| Formula | Theory | Remark | Result |
|---|---|---|---|
| junction between Si<sub>1−x</sub>Ge<sub>x</sub> (x = 0.1875) and Si<sub>1−x</sub>Ge<sub>x</sub> (x = 0.15625) (substrate: Si<sub>0.5</sub>Ge<sub>0.5</sub>(001)) | ML-HSE06 with spin–orbit coupling | this method failed a lab check | valence band step from Si<sub>0.84375</sub>Ge<sub>0.15625</sub> to Si<sub>0.8125</sub>Ge<sub>0.1875</sub> 0.02 eV |
| junction between InAs<sub>1−x</sub>Sb<sub>x</sub> (x = 0.125) and AlP<sub>1−x</sub>Sb<sub>x</sub> (x = 0.75) (substrate: InAs(001)) | ML-HSE06 with spin–orbit coupling | this method failed a lab check | valence band step from AlP<sub>0.25</sub>Sb<sub>0.75</sub> to InAs<sub>0.875</sub>Sb<sub>0.125</sub> 0.05 eV |
| In0.1875Ga0.8125N/In0.1875Al0.8125N on In0.0625Al0.9375N(0001) | ML-HSE06 with spin–orbit coupling | this method failed a lab check | valence band step from In<sub>0.1875</sub>Al<sub>0.8125</sub>N to In<sub>0.1875</sub>Ga<sub>0.8125</sub>N 0.56 eV |
| junction between In<sub>x</sub>Al<sub>1−x</sub>P (x = 0.8125) and InAs<sub>1−x</sub>P<sub>x</sub> (x = 0.875) (substrate: InAs(001)) | ML-HSE06 with spin–orbit coupling | this method failed a lab check | valence band step from InAs<sub>0.125</sub>P<sub>0.875</sub> to In<sub>0.8125</sub>Al<sub>0.1875</sub>P -0.05 eV |
| junction between In<sub>x</sub>Ga<sub>1−x</sub>As (x = 0.8125) and In<sub>0.4375</sub>Al<sub>0.375</sub>Ga<sub>0.1875</sub>As (substrate: In<sub>0.625</sub>Al<sub>0.375</sub>As(001)) | ML-HSE06 with spin–orbit coupling | this method failed a lab check | valence band step from In<sub>0.4375</sub>Al<sub>0.375</sub>Ga<sub>0.1875</sub>As to In<sub>0.8125</sub>Ga<sub>0.1875</sub>As 0.21 eV |
| Ge/In0.9375Ga0.0625P on AlAs(001) | ML-HSE06 with spin–orbit coupling | this method failed a lab check | valence band step from In<sub>0.9375</sub>Ga<sub>0.0625</sub>P to Ge 0.84 eV |
| junction between In<sub>0.1875</sub>Al<sub>0.6875</sub>Ga<sub>0.125</sub>As and GaAs (substrate: GaAs(110)) | ML-HSE06 with spin–orbit coupling | this method failed a lab check | valence band step from GaAs to In<sub>0.1875</sub>Al<sub>0.6875</sub>Ga<sub>0.125</sub>As -0.29 eV |
| Ge/AlP0.5625Sb0.4375 on Si0.75Ge0.25(110) | ML-HSE06 with spin–orbit coupling | this method failed a lab check | valence band step from AlP<sub>0.5625</sub>Sb<sub>0.4375</sub> to Ge 0.71 eV |
| junction between Al<sub>x</sub>Ga<sub>1−x</sub>As (x = 0.3125) and MgS<sub>1−x</sub>Se<sub>x</sub> (x = 0.5) (substrate: GaAs(001)) | ML-HSE06 with spin–orbit coupling | this method failed a lab check | valence band step from MgS<sub>0.5</sub>Se<sub>0.5</sub> to Al<sub>0.3125</sub>Ga<sub>0.6875</sub>As 1.97 eV |
| GaAs0.6875Sb0.3125/In0.1875Al0.8125As0.6875Sb0.3125 on GaSb(001) | ML-HSE06 with spin–orbit coupling | this method failed a lab check | valence band step from In<sub>0.1875</sub>Al<sub>0.8125</sub>As<sub>0.6875</sub>Sb<sub>0.3125</sub> to GaAs<sub>0.6875</sub>Sb<sub>0.3125</sub> 0.45 eV |
| junction between In<sub>0.625</sub>Ga<sub>0.375</sub>As<sub>0.0625</sub>P<sub>0.9375</sub> and Hg<sub>0.1875</sub>Zn<sub>0.8125</sub>Se<sub>0.875</sub>Te<sub>0.125</sub> (substrate: GaAs(001)) | ML-HSE06 with spin–orbit coupling | this method failed a lab check | valence band step from Hg<sub>0.1875</sub>Zn<sub>0.8125</sub>Se<sub>0.875</sub>Te<sub>0.125</sub> to In<sub>0.625</sub>Ga<sub>0.375</sub>As<sub>0.0625</sub>P<sub>0.9375</sub> 0.02 eV |
| junction between AlAs<sub>1−x</sub>Sb<sub>x</sub> (x = 0.1875) and GaAs (substrate: InP(110)) | ML-HSE06 with spin–orbit coupling | this method failed a lab check | valence band step from GaAs to AlAs<sub>0.8125</sub>Sb<sub>0.1875</sub> -0.36 eV |
| junction between AlAs<sub>1−x</sub>P<sub>x</sub> (x = 0.5625) and Al<sub>0.875</sub>Ga<sub>0.125</sub>As<sub>0.6875</sub>Sb<sub>0.3125</sub> (substrate: GaSb(001)) | ML-HSE06 with spin–orbit coupling | this method failed a lab check | valence band step from Al<sub>0.875</sub>Ga<sub>0.125</sub>As<sub>0.6875</sub>Sb<sub>0.3125</sub> to AlAs<sub>0.4375</sub>P<sub>0.5625</sub> -0.34 eV |
| junction between Cd<sub>0.9375</sub>Mg<sub>0.0625</sub>S<sub>0.5</sub>Te<sub>0.5</sub> and In<sub>0.75</sub>Al<sub>0.25</sub>As<sub>0.9375</sub>Sb<sub>0.0625</sub> (substrate: InP(001)) | ML-HSE06 with spin–orbit coupling | this method failed a lab check | valence band step from In<sub>0.75</sub>Al<sub>0.25</sub>As<sub>0.9375</sub>Sb<sub>0.0625</sub> to Cd<sub>0.9375</sub>Mg<sub>0.0625</sub>S<sub>0.5</sub>Te<sub>0.5</sub> -0.38 eV |
| junction between Al<sub>x</sub>Ga<sub>1−x</sub>As (x = 0.375) and In<sub>0.4375</sub>Ga<sub>0.5625</sub>As<sub>0.3125</sub>P<sub>0.6875</sub> (substrate: Ge(110)) | ML-HSE06 with spin–orbit coupling | this method failed a lab check | valence band step from In<sub>0.4375</sub>Ga<sub>0.5625</sub>As<sub>0.3125</sub>P<sub>0.6875</sub> to Al<sub>0.375</sub>Ga<sub>0.625</sub>As 0.03 eV |
| junction between In<sub>x</sub>Ga<sub>1−x</sub>Sb (x = 0.1875) and InP (substrate: InP(001)) | ML-HSE06 with spin–orbit coupling | this method failed a lab check | valence band step from InP to In<sub>0.1875</sub>Ga<sub>0.8125</sub>Sb 1.35 eV |
| junction between Al<sub>0.1875</sub>Ga<sub>0.8125</sub>As<sub>0.375</sub>Sb<sub>0.625</sub> and In<sub>x</sub>Al<sub>1−x</sub>P (x = 0.625) (substrate: InAs(001)) | ML-HSE06 with spin–orbit coupling | this method failed a lab check | valence band step from In<sub>0.625</sub>Al<sub>0.375</sub>P to Al<sub>0.1875</sub>Ga<sub>0.8125</sub>As<sub>0.375</sub>Sb<sub>0.625</sub> 0.73 eV |
| junction between In<sub>x</sub>Ga<sub>1−x</sub>Sb (x = 0.5) and Al<sub>x</sub>Ga<sub>1−x</sub>Sb (x = 0.125) (substrate: GaSb(110)) | ML-HSE06 with spin–orbit coupling | this method failed a lab check | valence band step from Al<sub>0.125</sub>Ga<sub>0.875</sub>Sb to In<sub>0.5</sub>Ga<sub>0.5</sub>Sb 0.25 eV |
| Zn0.75Mg0.25Se/Al0.4375Ga0.5625As0.75P0.25 on AlAs0.9375P0.0625(001) | ML-HSE06 with spin–orbit coupling | this method failed a lab check | valence band step from Al<sub>0.4375</sub>Ga<sub>0.5625</sub>As<sub>0.75</sub>P<sub>0.25</sub> to Zn<sub>0.75</sub>Mg<sub>0.25</sub>Se -0.85 eV |
| junction between GaAs<sub>1−x</sub>P<sub>x</sub> (x = 0.25) and Ge (substrate: Ge(001)) | ML-HSE06 with spin–orbit coupling | this method failed a lab check | valence band step from Ge to GaAs<sub>0.75</sub>P<sub>0.25</sub> -0.60 eV |
| In0.25Ga0.75P/InAs0.375P0.625 on AlAs(001) | ML-HSE06 with spin–orbit coupling | this method failed a lab check | valence band step from InAs<sub>0.375</sub>P<sub>0.625</sub> to In<sub>0.25</sub>Ga<sub>0.75</sub>P -0.33 eV |
| Zn0.75Mg0.25S0.125Se0.875/ZnS0.25Te0.75 on In0.625Al0.375As(001) | ML-HSE06 with spin–orbit coupling | this method failed a lab check | valence band step from ZnS<sub>0.25</sub>Te<sub>0.75</sub> to Zn<sub>0.75</sub>Mg<sub>0.25</sub>S<sub>0.125</sub>Se<sub>0.875</sub> -0.83 eV |
| junction between Al<sub>x</sub>Ga<sub>1−x</sub>Sb (x = 0.875) and In<sub>0.0625</sub>Al<sub>0.9375</sub>As<sub>0.625</sub>P<sub>0.375</sub> (substrate: InAs(110)) | ML-HSE06 with spin–orbit coupling | this method failed a lab check | valence band step from In<sub>0.0625</sub>Al<sub>0.9375</sub>As<sub>0.625</sub>P<sub>0.375</sub> to Al<sub>0.875</sub>Ga<sub>0.125</sub>Sb 0.62 eV |
| junction between In<sub>0.25</sub>Ga<sub>0.75</sub>As<sub>0.0625</sub>Sb<sub>0.9375</sub> and In<sub>0.625</sub>Al<sub>0.375</sub>P<sub>0.375</sub>Sb<sub>0.625</sub> (substrate: InAs(001)) | ML-HSE06 with spin–orbit coupling | this method failed a lab check | valence band step from In<sub>0.625</sub>Al<sub>0.375</sub>P<sub>0.375</sub>Sb<sub>0.625</sub> to In<sub>0.25</sub>Ga<sub>0.75</sub>As<sub>0.0625</sub>Sb<sub>0.9375</sub> 0.43 eV |
| In0.6875Ga0.3125P/MgS0.375Se0.625 on InP(001) | ML-HSE06 with spin–orbit coupling | this method failed a lab check | valence band step from MgS<sub>0.375</sub>Se<sub>0.625</sub> to In<sub>0.6875</sub>Ga<sub>0.3125</sub>P 1.53 eV |
| Si0.5Ge0.5/Al0.25Ga0.75As on GaAs(001) | ML-HSE06 with spin–orbit coupling | this method failed a lab check | valence band step from Al<sub>0.25</sub>Ga<sub>0.75</sub>As to Si<sub>0.5</sub>Ge<sub>0.5</sub> 0.35 eV |
| junction between Al<sub>x</sub>Ga<sub>1−x</sub>P (x = 0.75) and AlAs<sub>1−x</sub>Sb<sub>x</sub> (x = 0.1875) (substrate: InP(001)) | ML-HSE06 with spin–orbit coupling | this method failed a lab check | valence band step from AlAs<sub>0.8125</sub>Sb<sub>0.1875</sub> to Al<sub>0.75</sub>Ga<sub>0.25</sub>P -0.26 eV |
| junction between GaN and Mg<sub>x</sub>Zn<sub>1−x</sub>O (x = 0.0625) (substrate: Cd<sub>0.1875</sub>Zn<sub>0.8125</sub>O(0001)) | ML-HSE06 with spin–orbit coupling | this method failed a lab check | valence band step from Mg<sub>0.0625</sub>Zn<sub>0.9375</sub>O to GaN 0.09 eV |
| junction between Zn<sub>0.5625</sub>Mg<sub>0.4375</sub>S<sub>0.375</sub>Te<sub>0.625</sub> and In<sub>x</sub>Ga<sub>1−x</sub>Sb (x = 0.0625) (substrate: GaSb(001)) | ML-HSE06 with spin–orbit coupling | this method failed a lab check | valence band step from In<sub>0.0625</sub>Ga<sub>0.9375</sub>Sb to Zn<sub>0.5625</sub>Mg<sub>0.4375</sub>S<sub>0.375</sub>Te<sub>0.625</sub> -1.22 eV |
| junction between Zn<sub>0.0625</sub>Mg<sub>0.9375</sub>S<sub>0.625</sub>Se<sub>0.125</sub>Te<sub>0.25</sub> and GaAs<sub>1−x</sub>Sb<sub>x</sub> (x = 0.125) (substrate: In<sub>0.875</sub>Al<sub>0.125</sub>As(110)) | ML-HSE06 with spin–orbit coupling | this method failed a lab check | valence band step from GaAs<sub>0.875</sub>Sb<sub>0.125</sub> to Zn<sub>0.0625</sub>Mg<sub>0.9375</sub>S<sub>0.625</sub>Se<sub>0.125</sub>Te<sub>0.25</sub> -1.49 eV |
| junction between AlAs<sub>1−x</sub>P<sub>x</sub> (x = 0.3125) and AlAs<sub>1−x</sub>P<sub>x</sub> (x = 0.625) (substrate: GaAs(001)) | ML-HSE06 with spin–orbit coupling | this method failed a lab check | valence band step from AlAs<sub>0.375</sub>P<sub>0.625</sub> to AlAs<sub>0.6875</sub>P<sub>0.3125</sub> 0.10 eV |
| junction between InP and Al<sub>x</sub>Ga<sub>1−x</sub>As (x = 0.75) (substrate: AlAs(001)) | ML-HSE06 with spin–orbit coupling | this method failed a lab check | valence band step from Al<sub>0.75</sub>Ga<sub>0.25</sub>As to InP 0.11 eV |